Estimates for ideal, clean interfaces

{"formula": "Cmcm Zr3AlN(001) on P6/mmm VB2(10-11)", "xc": "ML-r2SCAN+rVV10", "work of separation [J/m^2]": 3.3}
{"formula": "NbB(010) [Cmcm]/LaSn3(110) [Pm-3m]", "xc": "ML-r2SCAN+rVV10", "work of separation [J/m^2]": 3}
{"formula": "Nd2O2Se(0001) [P-3m1]/ZnGeP2(110) [I-42d]", "xc": "ML-r2SCAN+rVV10", "work of separation [J/m^2]": 0.8}
{"formula": "RuAl(110) [Pm-3m]/SrNb4O6(001) [P4/mmm]", "xc": "ML-r2SCAN+rVV10", "work of separation [J/m^2]": 1.7}
{"formula": "Fm-3m VN(100) on Cmcm Zr3AlN(021)", "xc": "ML-r2SCAN+rVV10", "work of separation [J/m^2]": 3.6}
{"formula": "BaF2(110) [Fm-3m]/SrHBr(001) [P4/nmm]", "xc": "ML-r2SCAN+rVV10", "work of separation [J/m^2]": 0.2}
{"formula": "BaSb2O6(11-20) [P-31m]/FeSe2(001) [Pnnm]", "xc": "ML-r2SCAN+rVV10", "work of separation [J/m^2]": 1.3}
{"formula": "NiB(010) [Cmcm]/HfTe2(0001) [P-3m1]", "xc": "ML-r2SCAN+rVV10", "work of separation [J/m^2]": 0.7}
{"formula": "Sr(111) on a NiSi(111) (MnP type) substrate", "xc": "ML-r2SCAN+rVV10", "remark": "this method has passed no lab check, and failed one on pairs that react", "work of separation [J/m^2]": 2}
{"formula": "Ni(100) [Fm-3m]/Rb2PtS2(011) [Immm]", "xc": "ML-r2SCAN+rVV10", "remark": "this method failed a lab check: work of separation", "work of separation [J/m^2]": 1.2}
{"formula": "Na(110) [Im-3m]/VIr3(110) [Pm-3m]", "xc": "ML-r2SCAN+rVV10", "work of separation [J/m^2]": 1.8}
{"formula": "Pt(001) on V-ended VB2(0001) (aluminium diboride structure)", "xc": "ML-r2SCAN+rVV10", "remark": "this method has passed no lab check, and failed one on pairs that react", "work of separation [J/m^2]": 6.2}
{"formula": "HoS(100) [Fm-3m]/InP(100) [F-43m]", "xc": "ML-r2SCAN+rVV10", "remark": "this method failed a lab check: work of separation", "work of separation [J/m^2]": 1.1}
{"formula": "Au(100) [Fm-3m]/YAg(100) [Pm-3m]", "xc": "ML-r2SCAN+rVV10", "work of separation [J/m^2]": 3.6}
{"formula": "Zr2Ni(101) [I4/mcm]/Zr2N2S(0001) [P6_3/mmc]", "xc": "ML-r2SCAN+rVV10", "remark": "this method failed a lab check: work of separation", "work of separation [J/m^2]": 2.9}
{"formula": "YSi2(10-11) [P6/mmm]/ZrSi2(001) [Cmcm]", "xc": "ML-r2SCAN+rVV10", "work of separation [J/m^2]": 1.9}
{"formula": "W2C(111) [Pbcn]/SmRh(100) [Pm-3m]", "xc": "ML-r2SCAN+rVV10", "work of separation [J/m^2]": 4.6}
{"formula": "Er2O2Se(0001) [P-3m1]/Si(111) [Fd-3m]", "xc": "ML-r2SCAN+rVV10", "work of separation [J/m^2]": 2}
{"formula": "Ta2Te3(20-1) [C2/m]/Al(100) [Fm-3m]", "xc": "ML-r2SCAN+rVV10", "work of separation [J/m^2]": 0.5}
{"formula": "ZnO(0001)A [P6_3mc]/GeO2(110) [P4_2/mnm]", "xc": "ML-r2SCAN+rVV10", "work of separation [J/m^2]": 2.2}
{"formula": "VTc(110) [Pm-3m]/LaCuOSe(101) [P4/nmm]", "xc": "ML-r2SCAN+rVV10", "remark": "this method failed a lab check: work of separation", "work of separation [J/m^2]": 2}
{"formula": "Ti2AlN(0001) [P6_3/mmc]/Er(0001) [P6_3/mmc]", "xc": "ML-r2SCAN+rVV10", "work of separation [J/m^2]": 3.3}
{"formula": "Ti2AlN(0001) [P6_3/mmc]/PbSe(100) [Fm-3m]", "xc": "ML-r2SCAN+rVV10", "remark": "this method failed a lab check: work of separation", "work of separation [J/m^2]": 3.1}
{"formula": "Nb(110) on TiSi2(111) (C54 structure)", "xc": "ML-r2SCAN+rVV10", "remark": "this method has passed no lab check, and failed one on pairs that react", "work of separation [J/m^2]": 3.7}
{"formula": "Ti(0001) on a NaTaO3(120) (orthorhombic perovskite type) substrate", "xc": "ML-r2SCAN+rVV10", "remark": "this method failed a lab check: a work of adhesion's change between two substrates", "work of separation [J/m^2]": 2.3}
{"formula": "CuInO2(01-12) [R-3m]/Y2Si2O7(110) [C2/m]", "xc": "ML-r2SCAN+rVV10", "work of separation [J/m^2]": 1.1}
{"formula": "Mg2Sn(110) [Fm-3m]/BiSe2(100) [C2/m]", "xc": "ML-r2SCAN+rVV10", "work of separation [J/m^2]": 1.1}
{"formula": "Pt3Sn(111) on an Al2O3(11−20) (corundum structure) substrate", "xc": "ML-r2SCAN+rVV10", "remark": "this method failed a lab check: a work of adhesion's change between two substrates", "work of separation [J/m^2]": 0.9}
{"formula": "R-3m Bi3Se4(0001) on R-3m Sb2Te2Se(0001)", "xc": "ML-r2SCAN+rVV10", "remark": "this method failed a lab check: work of separation", "work of separation [J/m^2]": 0.3}
{"formula": "P-3m1 CaMg2Bi2(0001) on Pnma BaCu2S2(001)", "xc": "ML-r2SCAN+rVV10", "work of separation [J/m^2]": 1.3}
{"formula": "Fm-3m Rh2P(111) on I4/mmm Gd2BiO2(101)", "xc": "ML-r2SCAN+rVV10", "work of separation [J/m^2]": 1.6}
{"formula": "YSi(010) [Cmcm]/TaAs2(20-1) [C2/m]", "xc": "ML-r2SCAN+rVV10", "work of separation [J/m^2]": 2.3}